Surrogate-model predictions for materials that may not exist:

- Zr-B-C amorphous alloy (11 at.% B and 4 at.% C, balance Zr): ML-DFT (r2SCAN) (remark: a learned potential made the glass) formation energy -0.04 eV/atom
- amorphous Hf72Te28 oxide: ML-r²SCAN+rVV10 (remark: a learned potential made the glass) formation energy -2.97 eV/atom
- amorphous titanium boron oxide (B/(Ti+B) = 0.36): ML-r²SCAN+rVV10 (remark: a learned potential made the glass) formation energy -3.01 eV/atom
- amorphous silicon germanium oxide (Si₀.₇₄Ge₀.₂₆O₂): ML-r²SCAN+rVV10 (remark: a learned potential made the glass) formation energy -2.64 eV/atom
- a-HfSiAlON (25.3 at.% Hf, 6.6 at.% Si, 2.8 at.% Al, 60.1 at.% O and 5.2 at.% N): ML-r²SCAN+rVV10 (remark: a learned potential made the glass) formation energy -3.36 eV/atom
- amorphous silicon gallium oxide (Ga/(Si+Ga) = 0.47): ML-r²SCAN+rVV10 (remark: a learned potential made the glass) formation energy -2.49 eV/atom
- a-SiBBiON (26.9 at.% Si, 4.7 at.% B, 4.3 at.% Bi, 57.7 at.% O and 6.4 at.% N): ML-r²SCAN+rVV10 (remark: a learned potential made the glass) formation energy -2.56 eV/atom
- amorphous barium bismuth aluminum oxide (Bi/(Ba+Bi+Al) = 0.27, Al/(Ba+Bi+Al) = 0.12): ML-r²SCAN+rVV10 (remark: a learned potential made the glass) formation energy -2.51 eV/atom